Approximate values: calculated results with some random noise added.

With the approximate r²SCAN functional, the segregation energy (from the interior of Si0.5Ge0.5) for F as an interstitial at the interface of Si0.5Ge0.5 on Ge(001) (1.55×10¹⁴ per cm²) (remark: the alloy is an ordered stand-in) works out to -0.17 eV.
In approximate HSE, the segregation energy (from the interior of Si) associated with F_i at the Ge/Si(111) heterointerface (2D concentration of 1.95×10¹⁴ atoms per cm²) (remark: another sort of site lies lower) is about 0.1 eV.
The segregation energy (from the interior of Ge) obtained with approximate HSE for GaAs on Ge(001) with N incorporated on Ge sites at the interface (2D concentration of 1.55×10¹⁴ atoms per cm²) is about -0.4 eV.
With the approximate HSE functional, the segregation energy (from the interior of GaAs) for P_As at the In0.25Ga0.75As/GaAs(001) interface (2D concentration of 1.56×10¹⁴ atoms per cm²) works out to about -0.02 eV.
Property: segregation energy (from the interior of In0.25Ga0.75N); system: Se_N at the In0.25Ga0.75N/GaN(0001) interface (2D concentration of 0.95×10¹⁴ atoms per cm²); approximate r²SCAN value: -0.2 eV.
The approximate r²SCAN data give the segregation energy (from the interior of InP) for interfacial Si occupying Al or In lattice sites in the In0.5Al0.5As/InP(001) heterostructure (2D concentration of 0.72×10¹⁴ atoms per cm²) as -0.07 eV.
For interfacial Zn occupying Al or In lattice sites in the In0.5Al0.5As/InP(001) heterostructure (2D concentration of 1.43×10¹⁴ atoms per cm²), the segregation energy (from the interior of InP) at the approximate r²SCAN level of theory is about -0.13 eV.
Method: approximate HSE; property: segregation energy (from the interior of In0.5Ga0.5P); structure: interfacial O occupying As or P lattice sites in the In0.5Ga0.5P/GaAs(001) heterostructure (2D concentration of 1.56×10¹⁴ atoms per cm²); value: about 0.00 eV.
Approximate r²SCAN puts the segregation energy (from the interior of Si0.75Ge0.25) for Li_i at the Si/Si0.75Ge0.25(001) heterointerface (2D concentration of 0.83×10¹⁴ atoms per cm²) (remark: the alloy is an ordered stand-in) at 0.0 eV.
Approximate r²SCAN segregation energy (from the interior of In0.25Ga0.75As) for interfacial Zn occupying Ga or In lattice sites in the In0.25Ga0.75As/GaAs(001) heterostructure (2D concentration of 1.56×10¹⁴ atoms per cm²): 0.0 eV.
Note that the approximate r²SCAN segregation energy (from the interior of Si0.75Ge0.25) for substitutional In on Ge or Si sites at the Si/Si0.75Ge0.25(001) heterointerface (2D concentration of 1.66×10¹⁴ atoms per cm²) (remark: the alloy is an ordered stand-in) is -0.04 eV.
Approximate r²SCAN puts the segregation energy (from the interior of Si0.5Ge0.5) for Be in place of Ge or Si at the interface of Si0.5Ge0.5 on Si(110) (1.19×10¹⁴ per cm²) (remark: the alloy is an ordered stand-in) at about 0.10 eV.
The approximate r²SCAN prediction for the segregation energy (from the interior of Ge) of Si0.5Ge0.5 on Ge(001) with a substitutional C impurity (Ge or Si site) at the interface (2D concentration of 0.78×10¹⁴ atoms per cm²) (remark: the alloy is an ordered stand-in) is about -0.19 eV.
With approximate r²SCAN, the segregation energy (from the interior of Si) for Pb replacing Ge or Si at the interface between Si0.5Ge0.5 and the Si(110) substrate (2D concentration of 1.19×10¹⁴ atoms per cm²) (remark: the alloy is an ordered stand-in) is 0.0 eV.
The segregation energy (from the interior of In0.5Ga0.5P) that approximate r²SCAN assigns to F_i at the In0.5Al0.5P/In0.5Ga0.5P(001) heterointerface (2D concentration of 0.78×10¹⁴ atoms per cm²) is about -0.6 eV.
